Machine-learning estimates, not calculations

[estimated r²SCAN+rVV10] tetragonal WSi₂(110)/rhombohedral RbSmS₂(101̄1) interface (remark: this method failed a lab check: work of separation): interfacial work of separation = 0.93 J m-2
[estimated r²SCAN+rVV10] WC-type MoP(0001)/orthorhombic SrHfO₃(001) interface (remark: this method failed a lab check: work of separation): interfacial work of separation = 2.06 J m-2
[estimated r²SCAN+rVV10] rhombohedral Ti₅Al₂C₃(0001)/cubic HfB₁₂(111) interface: interfacial work of separation = 8.38 J m-2
[estimated r²SCAN+rVV10] rhombohedral LaCuO₂(011̄2)/tetragonal BiOCl(001) interface: interfacial work of separation = 0.49 J m-2
[estimated r²SCAN+rVV10] face-centered cubic Ag(111)/trigonal Ag₂F(101̄0) interface: interfacial work of separation = 1.45 J m-2
[estimated r²SCAN+rVV10] rhombohedral Ti₂O₃(011̄2)/fluorite-type DyH₂(110) interface: interfacial work of separation = 1.78 J m-2
[estimated r²SCAN+rVV10] β-MoTe₂(001)/tetragonal LuVO₄(100) interface (remark: this method failed a lab check: work of separation): interfacial work of separation = 0.38 J m-2
[estimated r²SCAN+rVV10] tetragonal Ta₂Ni(110)/tetragonal SnO₂(101) interface (remark: this method failed a lab check: work of separation): interfacial work of separation = 4.72 J m-2